KNbO3 (010)/KI (100) interface by ML-r2SCAN+rVV10 (remark: this method failed a lab check) → interfacial work of separation 0.3 J/m^2